Estimated by a model fitted to DFT

According to ML-estimated HSE06, a vacancy left by a missing O atom directly beside interstitial Co in sapphire (Al2O3) (remark: shallow levels aren't counted) has a transition level above valence band (+2/+1) of 3.72 eV.

According to estimated HSE06, diffusing S interstitials with charge +2 in zinc-blende ZnTe has a migration barrier of 0.79 eV.

At the estimated HSE06 level, Hf on interstitial sites carrying total charge 0 in GaSb (space group F-43m) (zinc-blende) shows a rate-limiting migration barrier of 1.45 eV.

According to surrogate HSE06, the Co_i-Li_i complex in 2H-MoS2 (space group P63/mmc) has a binding energy associated with Co_i(0) + Li_i(+1) → Co_i–Li_i(+1) of 0 eV.